{"compound": "amorphous In56Ga27Zn17 oxide", "method": "ML-r2SCAN+rVV10", "remark": "a learned potential made the glass", "energy of formation from the elements [eV/atom]": -1.8}
{"compound": "tetragonal Ce1 Fe1 Mn1 Sn2", "space_group": "I-4m2", "method": "ML-HSE", "estimated E_gap [eV]": 0.0}
{"compound": "double-layer Ta2NiTe6", "method": "ML-r2SCAN+rVV10", "remark": "this method failed a lab check", "ideal work of separation [J/m^2]": 0.35}
{"compound": "orthorhombic F5 O1 Sr1 Ta1", "space_group": "Pmmn", "method": "ML-r²SCAN", "CBM effective mass [mₑ]": 9}
{"compound": "Mn2V3O8", "space_group": "P4332", "method": "ML-r2SCAN+U", "bulk elastic modulus [GPa]": 135}
{"compound": "orthorhombic O4 Tl1 W1 (1 0 0) surface", "space_group": "Cmmm", "method": "ML-RPBE", "ΔE_Cl (RPBE) [eV]": 0.6}
{"compound": "amorphous Si51Ni28La21 oxide", "method": "ML-r²SCAN", "remark": "a learned potential made the glass", "static k value": 10}
{"compound": "melt-quenched amorphous Ni0.51Te0.39S0.1", "method": "ML-r2SCAN+rVV10", "remark": "a learned potential made the glass", "energy of formation from the elements [eV/atom]": -0.1}
{"compound": "triclinic B6 Cr2 Ga3 Ru4", "space_group": "P-1", "method": "ML-r²SCAN", "estimated E_gap [eV]": 0.0}
{"compound": "monoclinic Al1 P2 Rb1 S7", "space_group": "C2", "method": "ML-r²SCAN", "estimated E_gap [eV]": 2.8}
{"compound": "rhombohedral C6 Y8 Zr1", "space_group": "R-3", "method": "ML-r²SCAN", "ρ(300 K) [μΩ-cm]": 78}
{"compound": "Be(0001) on a VC(001) substrate", "method": "ML-r2SCAN+rVV10", "remark": "this method failed a lab check", "work of separation W_sep [J/m^2]": 2.1}
{"compound": "Sn3Se5", "space_group": "P21/m", "method": "ML-r2SCAN+rVV10", "estimated E_gap [eV]": 0.0}
{"compound": "monoclinic Ag1 Al2 Cu1 S8 Zn4", "space_group": "C2/m", "method": "ML-HSE", "high-frequency dielectric constant": 5.2}
{"compound": "LaPd2Zn5", "space_group": "Immm", "method": "ML-r²SCAN", "unscreened plasma frequency [eV]": 5.3}
{"compound": "orthorhombic Cs1 Cu1 Se4 Y2", "space_group": "Cmcm", "method": "ML-r²SCAN", "CBM effective mass [mₑ]": 0.6}
{"compound": "TiVSnC", "space_group": "P63mc", "method": "ML-r2SCAN+rVV10", "shear modulus μ [GPa]": 93}
{"compound": "Rb3Cs3EuBr8", "space_group": "R-3m", "method": "ML-HSE", "estimated E_gap [eV]": 3.0}
{"compound": "Fm-3m Rb2Se(110) on Fm-3m PbSe(100)", "method": "ML-r2SCAN+rVV10 with HSE06 band edges", "band offset VBM(film) − VBM(substrate) [eV]": -1.1}
{"compound": "Pm-3m NiAl(111)/P-3m1 Hf2N2S(0001) stack", "method": "ML-r2SCAN+rVV10 with HSE06 band edges", "remark": "this method failed a lab check", "n-type Schottky barrier [eV]": 0.1}
{"compound": "melt-quenched amorphous silicon tantalum magnesium oxynitride (Si0.9Ta0.06Mg0.04O1.016N0.649)", "method": "ML-r²SCAN", "remark": "a learned potential made the glass", "form. energy [eV/atom]": -2.1}
{"compound": "ZrS3 monolayer/TaN(110)", "method": "ML-r2SCAN+rVV10", "unrelaxed work of separation W_sep [J/m^2]": 4.9}
{"compound": "I4/mmm Ba2ZrO4(001)/P-3m1 Mg3Sb2(0001)", "method": "ML-r2SCAN+rVV10", "remark": "this method failed a lab check", "work of separation W_sep [J/m^2]": 1.2}
{"compound": "GeS monolayer/Td-MoTe2", "method": "ML-r2SCAN+rVV10", "unrelaxed work of separation W_sep [J/m^2]": 0.3}
{"compound": "melt-quenched amorphous Ga0.61In0.15Zn0.15Sn0.09O1.47", "method": "ML-r²SCAN", "remark": "a learned potential made the glass", "static k value": 13}
{"compound": "a-HfO2–SiO2–BaO (53 mol% HfO2, 37 mol% SiO2, 10 mol% BaO)", "method": "ML-r²SCAN", "remark": "a learned potential made the glass", "static k value": 11}
{"compound": "HgMgSe (50% Hg)–ZnTe heterointerface, strained to CdS0.3125Se0.6875 (110)", "method": "ML-HSE06 + spin-orbit coupling", "remark": "this method failed a lab check", "band offset VBM(first layer) − VBM(second layer) [eV]": -0.9}
{"compound": "orthorhombic Mo1 Pd1 (1 3 1) surface", "space_group": "Cmcm", "method": "ML-r2SCAN+rVV10", "surface energy σ [J/m^2]": 2.6}
{"compound": "Sr6HfO8", "space_group": "Fm-3m", "method": "ML-r²SCAN", "high-frequency dielectric constant": 3.3}
{"compound": "monolayer PtS2 on Al(111)", "method": "ML-r2SCAN+rVV10 with HSE06 band edges", "remark": "this method failed a lab check", "n-type Schottky barrier [eV]": 1.0}
{"compound": "Ta2WSe", "space_group": "P4/nmm", "system": "(001) surface", "method": "ML-r2SCAN+rVV10", "workfunction [eV]": 4.0}
{"compound": "rhombohedral Al1 Ca1 Pt1 Sr1", "space_group": "R3m", "method": "ML-r2SCAN+rVV10", "heat of formation [eV/atom]": -0.7}